Neural-network predictions

Compound, Symmetry, System, Functional, Remark, Result
HgCdS (Hg content 18.75%)/InP heterostructure on a (001) Zn0.625Cd0.375Se substrate, -, -, ML-HSE06+SOC, this method failed a lab check, conduction-band offset (InP minus Hg0.1875Cd0.8125S) 0.45 eV
Sr5NiNb36O96, No. 6, V_Nb defect, ML-r2SCAN with HSE06 band edges, further charges may be stable, E(0/-1) - E_VBM 1.33 eV
Lu2O3(010) surface, No. 12, from the bulk band edges, ML-HSE06, -, E_vac − E_VBM 5.67 eV
RhCuZn, No. 44, -, ML-r2SCAN, -, predicted bandgap energy 0.00 eV
MgScN, P4/nmm, (102) surface, ML-r2SCAN+rVV10, -, work function Φ 3.10 eV
K2CaCdBi2, P-4m2, -, ML-r2SCAN+rVV10, -, predicted bandgap energy 0.41 eV
Ta0.82Sr0.15Al0.03O2.24 glass, -, -, ML-r2SCAN+rVV10, a learned potential made the glass, mass per unit volume 7.15 g/cm³
Zn0.5Cd0.5Se/InAs on InP(001), -, -, ML-HSE06+SOC, this method failed a lab check, conduction-band offset (InAs minus Zn0.5Cd0.5Se) -0.45 eV
MoSi2 (001) (I4/mmm)/KErS2 (10-14) (R-3m) interface, -, -, ML-r2SCAN+rVV10 with HSE06 band edges, this method failed a lab check; 4f levels left out, ΦBn 1.14 eV
KAl3H8, No. 11, -, ML-r2SCAN, -, static relative permittivity 7.6
InGaAl2Br8, No. 164, -, ML-r2SCAN+rVV10, -, predicted bandgap energy 3.46 eV
SrCaO2, No. 139, "interstitial Ca (Ca_i) diffusion, ion charge: 2, path: the easiest", ML-HSE06 on a learned potential's paths, -, barrier height for migration 0.56 eV
HfPd3 on a BP (110) substrate, -, -, ML-r2SCAN with HSE06 band edges, this method failed a lab check, ΦBn 1.28 eV
amorphous Nb82W18 oxide, -, -, ML-r2SCAN+rVV10, a learned potential made the glass, formation energy per atom -2.68 eV/atom
Zn0.44In0.37Sn0.19Ox glass, -, -, ML-r2SCAN, a learned potential made the glass, ε(0) 15.1
"P-4m2 AlGaAs2(112) [zincblende (110)] on P21/c SrNb2O6(010), fit 2", -, -, ML-r2SCAN+rVV10 with HSE06 band edges, -, valence-band offset (AlGaAs2 minus SrNb2O6) 3.62 eV
Li5Ti5Ir8F2, No. 194, -, "ML-r2SCAN+rVV10, from the Fermi surface", -, mean intraband plasma frequency 2.90 eV
ScGa2AlO6, No. 15, -, ML-r2SCAN, -, r2SCAN electronic dielectric constant 3.70
B22P3S4, No. 166, -, ML-r2SCAN, -, shear modulus 64 GPa
Bi(BBr4)3, No. 176, -, ML-HSE06, -, high-frequency relative permittivity 3.62
VMnSi, No. 46, -, ML-r2SCAN, -, electron-phonon resistivity at 300 K 114 micro-ohm cm
As22H12S4, No. 15, -, ML-r2SCAN+rVV10, -, effective mass of a hole (m*h) 1.69 m_e
PbSnO3/YLuO3 heterostructure on a (001) Sr0.5Pb0.5Hf0.75Sn0.25O3 substrate, -, -, an ML model of a dielectric-dependent hybrid+SOC, this method failed a lab check, valence-band offset (PbSnO3 minus YLuO3) 0.13 eV
P63/mmc MoTe2(0001) on Cmcm BaPdS2(110), -, -, ML-r2SCAN+rVV10 with HSE06 band edges, -, valence-band offset (MoTe2 minus BaPdS2) -0.29 eV
P-3m1 TiSe2(0001) on R-3m CuAlO2(01-12), -, -, ML-r2SCAN+rVV10 with HSE06 band edges, this method failed a lab check, ΦBn 2.57 eV
YScO3 (001) (Pnma)/AgLaOS (102) (P4/nmm) interface, -, -, ML-r2SCAN+rVV10 with HSE06 band edges, -, valence-band offset (YScO3 minus AgLaOS) -1.37 eV
Y2SbPS6, No. 162, -, ML-r2SCAN and r2SCAN+rVV10, -, high-frequency relative permittivity 7.75
ZnCu2In, No. 225, -, ML-r2SCAN, -, r2SCAN plasma frequency 8.48 eV
ZnSb2, No. 96, -, ML-r2SCAN, -, me* 0.41 m_e
GeSe, No. 160, "Ge vacancy migration, ion charge: 2, path: the easiest", ML-r2SCAN+rVV10 on a learned potential's paths, -, barrier height for migration 1.15 eV
Au3TaTeSe3, R3m, "Au migration by the vacancy mechanism, charge: 1, path: the easiest", ML-r2SCAN on a learned potential's paths, -, barrier height for migration 0.68 eV
Ca7BeNb8F48, No. 160, -, ML-HSE06, -, predicted bandgap energy 1.65 eV